Estimates, from a fitted model

compound | ML-estimated highest phonon frequency [THz]
Mg0.1Co2.9O4: 19.9
K2I6Ir: 5.72
NbAg6As3S9: 13.0
RbBeF3: 24.4
Cs2ReBr6: 7.02
GaV4N8: 29.4
CaGe2Ru2: 8.98
Au3Co4: 7.27